Estimates from a network trained on simulations for possibly hypothetical materials (not simulated directly):

| Formula | Symmetry | Case | Method | Remark | Result |
|---|---|---|---|---|---|
| Al8Ru5 | I4/mmm | - | ML-r2SCAN | - | plasma energy 3.07 eV |
| CN5ScZn4 | P-6c2 | - | ML-r2SCAN+rVV10 | - | estimated energy band gap 1.00 eV |
| PdCu/CdZnTe2(001) | - | - | ML-r2SCAN with HSE06 band edges | this method failed a lab check | n-type Schottky barrier 0.71 eV |
| BC2STi4 | P-6m2 | - | ML-r2SCAN | - | estimated energy band gap 0.00 eV |
| amorphous Al0.8Hf0.2O1.6 on top of InGaAs2 | - | - | ML-r2SCAN with hybrid band edges | a learned potential made the glass; this method failed a lab check | conduction band discontinuity (barrier for electrons) 3.15 eV |
| Cu(001) on VC(110) (rock salt structure) | - | - | ML-r2SCAN+rVV10 | this method failed a lab check | reversible work per unit area to separate the interface into two free surfaces 3.65 J/m^2 |
| Li2MnO2 | Ibca | (101) surface, from the bulk band edges | ML-r2SCAN+U | - | VBM depth below vacuum 3.25 eV |
| AgCuSiTe4Zn | Pc | hydrogen at an interstitial site | an ML model of the study of a defect (r2SCAN, against HSE06's band edges) | further charges may be stable | defect formation energy at mid-gap under the most favorable growth conditions 1.47 eV |
| Ge4S6Sn | F-43m | (S_Ge + Ge_S) defect complex, charge: 0 | ML-r2SCAN+rVV10 | - | site-exchange energy for two neighboring atoms 2.71 eV |
| ZrTi12SbIr2 | I-42m | (102) surface | ML-r2SCAN | - | surface energy 1.96 J/m^2 |
| AlCaF6Na | P-31c | - | ML-r2SCAN | - | effective mass of electrons 0.58 mₑ |
| a-Ta0.74Ti0.26O2.37 | - | - | ML-r2SCAN+rVV10 | a learned potential made the glass | density 6.80 g/cm3 |
| Zn0.3125Cd0.25Mg0.4375S/ZnCdS (Zn content 62.5%) heterostructure (substrate: ZnS(001)) | - | - | ML-HSE06 + spin-orbit coupling | this method failed a lab check | conduction-band offset (Zn0.625Cd0.375S minus Zn0.3125Cd0.25Mg0.4375S) -0.25 eV |
| LiNbO3-type MgO3Sn | - | hydrogen at an interstitial site | ML-DD-RSH-CAM | further charges may be stable | (+1/0) defect level above the top of the valence band 5.46 eV |
| AgCl6MnSc | P-31c | - | ML-r2SCAN+U | - | effective mass of a hole (m*h) 2.50 mₑ |
| fluorapatite (Ca5FO12P3) | - | (11-20) facet, from the bulk band edges | ML-r2SCAN | - | VBM depth below vacuum 6.23 eV |
| AgV6La15 | Cm | - | ML-HSE06 | - | estimated energy band gap 0.00 eV |
| Al2InO6Sc | P-3m1 | - | ML-r2SCANh | - | electronic dielectric constant 3.59 |
| β-Al0.75In0.5Ga0.75O3/β-Al1.5In0.25Ga0.25O3 on β-Al0.5In0.25Ga1.25O3(−201) | - | - | an ML model of a dielectric-dependent hybrid + spin-orbit coupling | this method failed a lab check | conduction-band offset (β-Al1.5In0.25Ga0.25O3 minus β-Al0.75In0.5Ga0.75O3) 0.74 eV |
| Ca3O6Te | P2_1/c | T/K = 300 | ML-r2SCAN | - | monoisotopic lattice thermal conductivity 3.3 W/(m K) |
| Ca2Ge2K2O7 (100) surface | Ama2 | from the bulk band edges | ML-HSE06 | - | VBM depth below vacuum 5.60 eV |
| CoCuTeS | P3m1 | - | ML-r2SCAN+rVV10 | - | formation energy from the elements -0.16 eV/atom |
| LaHf/amorphous HfSiO4 interface | - | - | ML-r2SCAN | a learned potential made the glass; this method failed a lab check | effective work function (EWF) 3.70 eV |
| BeMg3Se2Te2 | Cc | - | ML-HSE06 | - | electronic dielectric constant 5.09 |